Please note that all values here are machine-learned estimates of the indicated method's results, not actual calculations or measurements. Some random noise has been added.

Applied to the In(101)/YF3(111) (β-YF3 structure) junction incorporating H at a coverage of 1.08 ML (remark: not checked against measurements), estimated r2SCAN gives the work of separation after relaxation as about 0.17 J/m².
According to estimated HSE06, the pair dissociation energy (energy needed to split the neutral pair into isolated neutral defects) for an interstitial H atom as a nearest neighbour of one Zn atom in place of a host Ge atom in Ge equals 1.7 eV.
For reference, the estimated HSE06 pair binding energy (neutral charge states, negative if unbound) for the Cr_Si substitutional defect immediately neighbouring one Sb atom in place of a host Ge atom in SiGe (F-43m) is about 1.60 eV.
For an interstitial Pd atom at the interface between amorphous TaYO4 and Si(001) (remark: an idealized interface; a learned potential made the glass), we find the estimated r2SCAN energy of segregation (dopant at the optimal interface site minus dopant in the semiconductor) to be -0.9 eV.
Note on CuPd(110) deposited over F impurities at 3.3e14 cm⁻² on tetragonal zirconia-type HfO2(101) (remark: this method failed a lab check: a work of adhesion's change between two substrates): relaxed interfacial work of separation with estimated r2SCAN+rVV10 is 1.1 J/m².
For the binding energy (energy released when two neutral defects form a neutral pair) of monolayer WSe2 in which the W monovacancy has captured a single Zn adatom, estimated HSE06 yields 3.8 eV.
Method: estimated r2SCAN; property: interfacial work of separation (both surfaces relaxed, impurity retained by the one that binds it more strongly); structure: Au(111) deposited over an amount of F equivalent to 1/2 ML on FeSi-type RhSi(001) (remark: not checked against measurements); value: about 0.2 J/m².
